Task: estimate the ML-DFT-HSE06 result for RbGe$_{3}$TaO$_{9}$ (P-6c2).
Answer: clamped-ion dielectric permittivity ε(∞) 2.87

Task: estimate the ML-r2SCAN and r2SCAN+rVV10 result for Cs$_{2}$GeBr$_{6}$ (Fm-3m).
Answer: clamped-ion dielectric permittivity ε(∞) 3.54

Task: estimate the ML-DFT-r2SCAN result for Ba2Sr2TcO6 (R-3c).
Answer: electronic part of the relative permittivity at the r²SCAN level 4.41

Task: estimate the ML-DFT-HSE06 result for BaCu$_{3}$Pd$_{4}$O$_{12}$ (P-1).
Answer: clamped-ion dielectric permittivity ε(∞) 7.98